Surrogate-model predictions

Calculations on the Cu2CdGeSe4 (001)/MgGeAs2 (100) interface with surrogate r2SCAN+rVV10 yield a work of separation of 1.1 J/m2.
Calculations on I4/mmm Y2BiO2(101) on P63/mmc LiNbO2(0001) with surrogate r2SCAN+rVV10 (remark: this method failed a lab check: work of separation) yield a work of separation of 1.4 J/m2.
With surrogate r2SCAN+rVV10, we obtain for P63/mmc Mo2GaC(0001) on R-3m RbDyO2(0001) (remark: this method failed a lab check: work of separation) a work of separation of 0.4 J/m2.
With surrogate r2SCAN+rVV10, we obtain for P-31m Ta2N(11-2-1) on Fd-3m LiGa(110) a work of separation of 2.4 J/m2.
Calculations on the VTc (100)/Hf2Si (001) interface with surrogate r2SCAN+rVV10 yield a work of separation of 5.6 J/m2.
With surrogate r2SCAN+rVV10, we obtain for P63/mmc Zn(0001) on I4/mcm Co2B(101) a work of separation of 3.1 J/m2.
Calculations on the HfIr3 (110)/PtSi (100) interface with surrogate r2SCAN+rVV10 yield a work of separation of 4.7 J/m2.
Calculations on Fm-3m Pt(111) on P4/nmm LaCuOSe(101) with surrogate r2SCAN+rVV10 (remark: this method failed a lab check: work of separation) yield a work of separation of 1.7 J/m2.